# Surrogate-model predictions for real and hypothetical materials (not calculations)

When BiTe [Fm-3m] is calculated with ML-r²SCAN+rVV10, the density is 8.6 g/cm³.